Estimated by a model fitted to DFT

{"formula": "Pnnm FeAs₂(010)/Fd3̄m Si(110) interface", "xc": "ML-r2SCAN+rVV10", "work of separation [J/m²]": 2.44}
{"formula": "Im3̄m K(110)/P3̄m1 Ag₂BaS₂(0001) interface", "xc": "ML-r2SCAN+rVV10", "remark": "this method failed a lab check: work of separation", "work of separation [J/m²]": 0.48}
{"formula": "P6₃/mmc Ti₂GaN(0001)/Fm3̄m BaF₂(111) interface", "xc": "ML-r2SCAN+rVV10", "remark": "this method failed a lab check: work of separation", "work of separation [J/m²]": 1.03}
{"formula": "Fm3̄m HfC(100)/I4/mmm In(001) interface", "xc": "ML-r2SCAN+rVV10", "work of separation [J/m²]": 1.63}
{"formula": "CuAu(101) on a SnO₂(110) substrate", "xc": "ML-r2SCAN+rVV10", "remark": "this method failed a lab check: a work of adhesion's change between two substrates", "work of separation [J/m²]": 1.42}
{"formula": "C2/m Pt₃Si(111̄)/I4/mmm TiAl₃(112) interface", "xc": "ML-r2SCAN+rVV10", "work of separation [J/m²]": 4.08}
{"formula": "Im3̄m W(110)/R3̄m RbDyO₂(101̄4) interface", "xc": "ML-r2SCAN+rVV10", "remark": "this method failed a lab check: work of separation", "work of separation [J/m²]": 1.33}
{"formula": "Fm3̄m ThGe(100)/F4̄3m YNiSb(100) interface", "xc": "ML-r2SCAN+rVV10", "remark": "this method failed a lab check: work of separation", "work of separation [J/m²]": 2.61}
{"formula": "P4/mmm FePt(001)/Fm3̄m Al(111) interface", "xc": "ML-r2SCAN+rVV10", "work of separation [J/m²]": 4.63}
{"formula": "Fd3̄m YIr₂(111)/Pbcm PbO(100) interface", "xc": "ML-r2SCAN+rVV10", "remark": "this method failed a lab check: work of separation", "work of separation [J/m²]": 1.2}
{"formula": "Fm-3m Pd(111) on P-3m1 MgI2(0001)", "xc": "ML-r2SCAN+rVV10", "remark": "this method failed a lab check: work of separation", "work of separation [J/m²]": 0.63}
{"formula": "P4/mmm CoPt(001)/P4₂/mnm MnF₂(101) interface", "xc": "ML-r2SCAN+rVV10", "remark": "this method failed a lab check: work of separation", "work of separation [J/m²]": 1.11}